ML-r²SCAN with hybrid band edges gives an a-Ge0.8Sc0.2O1.63N0.18/4H-SiC gate stack (remark: a learned potential made the glass; this method failed a lab check) a conduction band discontinuity (barrier for electrons) of 0.02 eV.
ML-r²SCAN gives the (0001) surface plane of rhombohedral In5Nb2Ta3Os10 [R-3m] a γ_surf of 2.05 J/m^2.
ML-r²SCAN predicts that SiO2/HfO2 (amorphous, oxide dipole layer with Ge/Ca = 50/50) (remark: a learned potential made the glass; this method failed a lab check; the HfO2 is largely crystalline) has a shift in threshold voltage of -0.468 V.
ML-HSE predicts that the (100) surface of SrBe2O3 [Cmmm] (from the bulk band edges) has an ionization potential (IP) of 5.95 eV.
ML-HSE gives CoNi6Pd [P4/mmm] an estimated energy gap of 0.00 eV.
ML-r²SCAN gives the (001) surface plane of tetragonal Mn3CoMg4 [P4/mmm] an electron work function of 3.35 eV.
ML-HSE predicts that the (011) surface of Zn3(HPO4)(CO3)2·H2O [P-1] (from the bulk band edges) has an ionization potential (IP) of 8.59 eV.
ML-r²SCAN gives hexagonal Ti2RhPtGa2 [P-6m2] an intraband plasma frequency of 3.70 eV.